About these data: all values are estimated by a machine-learned model of the named method and are neither calculated nor measured. Some random noise has been added.

[ML-r2SCAN] The segregation energy (dopant energy at the best interface site minus that inside the semiconductor) for interstitial Zn sitting between the ScGa2 film and the Si(001) surface (remark: an idealized interface) is about -2.3 eV.
The table lists the ML-HSE06 pair stabilization energy (energy saved by combining two neutral defects into a neutral complex) for Sb on the Si sublattice next to the Zn-on-Si substitution in SiGe, ordered as zinc blende (the real alloy is random) as about 1.5 eV.
In this work, the incremental binding energy (separate cluster and interstitial minus the combined complex, all neutral) for an extra Fe atom between lattice sites added to a dopant-vacancy complex of composition SeV in Ge (Fd-3m) at the ML-HSE06 level is 3.4 eV.
With exchange and correlation described by ML-HSE06, the pair binding energy for an extra Cr atom between lattice sites directly beside the Bi_N substitutional defect in AlN (P63mc) (remark: all defects neutral) is about 1.23 eV.
The table lists the ML-r2SCAN energy of segregation (dopant at the optimal interface site minus dopant in the semiconductor) for interstitial Na at the interface of NiZn on Si(001) (remark: an idealized interface) as -1.7 eV.
With the ML-r2SCAN functional, the segregation energy per dopant atom for the B_i defect in the interfacial region of LaSn3 (relaxed from COD 5910073)/Si(110) (remark: an idealized interface) works out to -3.80 eV.
At the ML-HSE06 level, the defect binding energy (pair and separate parts all uncharged, positive means bound) for Pt substituting for Si paired with F on the O sublattice at nearest-neighbour distance in SiO2 (P3221) is 6.3 eV.
The entry for an interstitial Pd atom adjacent to the Zr_i defect in CeO2 records the ML-HSE06 neutral complex binding energy as about 1.5 eV.
Modelling Co2Si-type Ni2Si(210) coated with In(101), with 3.2e14 atoms/cm² of S at the boundary (remark: not checked against measurements) with ML-r2SCAN, one finds that the work of separation (relaxed separated slabs minus the joined interface, per unit area, with the impurity on its preferred side) is 0.9 J/m².
The ML-HSE06 number for the total binding energy of a single SeNV defect in germanium (remark: all defects neutral) is about 3.9 eV.
The predicted segregation energy (negative when the best interface site is more stable than a site inside the semiconductor) for the C_i defect at the interface that Ge(001) forms with ZrGe2 (remark: an idealized interface), using ML-r2SCAN, is about -3.4 eV.
For the dopant segregation energy (positive if the dopant prefers the semiconductor interior to every interface site) of Li at an interstitial site at the interface that Si(110) forms with PdSi (remark: an idealized interface), ML-r2SCAN yields -0.3 eV.
Property: binding energy of the added interstitial; system: Si containing a single Sc interstitial attached to the vacancy-dopant cluster BV (remark: all defects neutral); ML-HSE06 value: about 4.40 eV.
The entry for SiGe, ordered as zinc blende (the real alloy is random) containing substitutional H on the Ge site and a single Be atom replacing Si as nearest neighbours (remark: all defects neutral) records the ML-HSE06 defect-defect binding energy as 1.3 eV.
